interface between ZrGa₂ and InP (001) by ML-DFT (r2SCAN) => interfacial energy per unit area (γ_int) 0.37 J/m^2
NbW₂La₂ (I4mm) by ML-DFT (r2SCAN) => bulk elastic modulus 75 GPa
SrLaS₂F (P4/nmm) by ML-hybrid DFT (HSE06) => estimated energy band gap 1.46 eV
melt-quenched amorphous Te-Se-Ge-Si (14 at.% Se, 7 at.% Ge and 4 at.% Si, balance Te) by ML-r2SCAN+rVV10 (remark: a learned potential made the glass) => E 18.0 GPa
rhombohedral CuAlO₂ (011̄2)/Rb₂ZnCl₄ (010) heterojunction by ML-r2SCAN+rVV10 with HSE06 band edges => band offset VBM(CuAlO₂) − VBM(Rb₂ZnCl₄) 2.67 eV
K (110)/brookite-type TiO₂ (001) stack by ML-r2SCAN+rVV10 with HSE06 band edges => n-type Schottky barrier height 0.20 eV
CsCd4Cl9 (P4/mmm) by ML-r2SCAN+U+rVV10 => effective mass of holes 2.36 mₑ
ordered Mg₀.₂₅Hg₀.₇₅S (P4̄3m), interstitial Hg, at the defect's most favorable μ limit by ML-r2SCAN with HSE06 band edges (remark: further charges may be stable) => formation energy for E_F in the middle of the band gap 0.66 eV
Y₆SiSe₃S₂ (C2/m), neutral Se vacancy defect, Se-rich by ML-r2SCAN+rVV10 => formation energy E_f 4.71 eV
Sb₄MnZn₃ (P4/mmm) by ML-DFT (r2SCAN) => shear modulus 19.2 GPa
melt-quenched amorphous Si₂₄.₆Al₅.₄Sc₅.₄Mg₃.₁O₄₇.₃N₁₄.₁ by ML-DFT (r2SCAN) (remark: a learned potential made the glass) => ΔE_form -2.56 eV atom⁻¹
Ag₂MoO₄ (110)/cubic ZnS (110) interface, fit 2 by ML-r2SCAN+rVV10 (remark: this method failed a lab check) => interface separation energy 0.82 J/m^2
Pd₄GaSi (Pnma) by ML-DFT (r2SCAN) => shear modulus 44.4 GPa
K2Li2ZrTe4 (C2/m) by ML-DFT (r2SCAN) => heat of formation -1.22 eV atom⁻¹
V₃As₂O₉ (P4bm) by ML-r2SCAN+U => bulk elastic modulus 47.2 GPa
Co₄Ni₁₂Ag₆Sn₂₁Pd₂ (P31m) by ML-DFT (r2SCAN) => ω_p 3.81 eV